Rough figures, taken from calculations and perturbed at random

approximate HSE06 hybrid DFT run on monoclinic HfO2 in P21/c, In on Hf's site next to In on Hf's site finished: charge-state transition level (0/2−) referenced to the VBM = 0.69 eV